Estimates, from a fitted model

ML-estimated band gap energy [electronvolts]:
P7Cu3O19 | 3.2
PrSb0.99Ta0.01O4 | 3.7
HfS1.84O0.16 (P-3m1) | 2.0
Li2MnSn3S5.6Se2.4 | 1.5
Mg2HgO2Cu2Te2 | 1.0
MgAg2ZrSe4 | 1.5
Cs0.75Ag0.25InSe2 | 2.0
Cu2.05Mn0.833Ge0.147Sn0.99Se4 | 1.2
Na0.97Rb0.03NdP2H2CO7 | 6.0
Tl4HgSb2Cl12 (No. 166) | 2.9
Sr1.52La0.48FeSbO6 | 2.1
Sb0.1Bi1.9MgS4 | 1.3
Ba0.4Sr1.6MgWO6 | 3.6
BaYLiTe3 (P21/m) | 2.0
Al0.16In0.84P | 1.8
RbGe0.9Sn0.1Te3 | 0.8